Neural-network predictions (not first-principles results)

InGaAs2 covered by Sn0.4Zr0.6O2 by ML-r²SCAN with hybrid band edges (remark: a learned potential made the glass; this method failed a lab check) => conduction band offset (CBO, Zr0.6Sn0.4O2 relative to InGaAs2) 1.30 eV